Estimates, from a fitted model

Typical value at room temperature, ML-estimated elastic stiffness constant C12 of Zn₀.₇₄Fe₀.₁₆₅₆Au₀.₀₁₄₄Mg₀.₀₈Al₂O₄: 148 GPa